Approximate values from a learned model for materials that may not exist (not first-principles results):

ML-DFT-HSE06 predicts that a (10-2) slab of NH4SbO2 in P2_1/c, No. 14 (from the bulk band edges) has a VBM depth below vacuum of 5.57 eV.
ML-r2SCAN+rVV10 predicts that amorphous In70Zn22Fe8 oxide (remark: a learned potential made the glass) has an E_form of -1.76 eV atom⁻¹.
ML-DFT-r2SCAN gives B3Ru2O11 in C2/c, No. 15 a formation energy from the elements of -1.55 eV atom⁻¹.
ML-DFT-r2SCAN gives LaMg5Al2 in Immm, No. 71 a plasma energy ħω_p of 4.06 eV.
ML-DFT-r2SCAN gives Ir2MoCo in I4/mmm, No. 139 a bulk elastic modulus of 305 GPa.
ML-GW (G₀W₀@r2SCAN) predicts that rubidium phosphide in P6_3/mmc, No. 194 has an estimated electronic band gap of 0.77 eV.
ML-r2SCAN+rVV10 predicts that the TiSnTe homobilayer (remark: this method failed a lab check) has a work of adhesion (Wad) of 0.442 J/m².
ML-DFT-r2SCAN predicts that Sr2Al2Ni2O7 in Fd-3m, No. 227 has an orientation-averaged linear expansion coefficient α(300 K) of 8.4 10⁻⁶/K.
ML-RPBE predicts that a (104) slab of GdMgTi4Zn12Ag3 in P4/mmm, No. 123 has an OH adsorption energy (RPBE) of -1.50 eV.
ML-HSE06 + spin-orbit coupling predicts that the junction between AlAs1−xPx (x = 0.625) and gallium arsenide, pseudomorphic on In0.4375Ga0.5625P(001) (remark: this method failed a lab check) has a valence band step from the second layer to the first layer of -0.82 eV.
ML-DFT-r2SCAN gives CaCdFeTaO6 in R3, No. 146 an effective mass (holes) of 3.9 m_0.
ML-DFT-r2SCAN predicts that YAgS2 in P2_1/c, No. 14 (remark: without LO-TO splitting) has a highest-frequency Γ mode without LO–TO splitting of 312 cm^-1.